Estimated by a model fitted to DFT

At the surrogate r2SCAN+rVV10 level, cubic ScPd3(111)/cubic Al(100) shows a work of separation of 3.49 J/m².
At the surrogate r2SCAN+rVV10 level, Pnma Cr3C(011) on Fm-3m ZrB12(100) shows a work of separation of 4.77 J/m².
At the surrogate r2SCAN+rVV10 level, hexagonal Ta2AlC(0001)/cubic Li2S(111) (remark: this method failed a lab check: work of separation) shows a work of separation of 1.09 J/m².
At the surrogate r2SCAN+rVV10 level, I4/mmm Bi2O2Se(101) on P21/m PbTi3O7(101) shows a work of separation of 0.66 J/m².